formula, space group, functional, predicted E_g [eV]
Mg₄BAsSe₄, "Cmc2₁, orthorhombic", ML-r2SCAN+rVV10, 1.81
Cs₂Au₂USe₄, "C2/m, monoclinic", ML-r2SCAN+rVV10, 0.51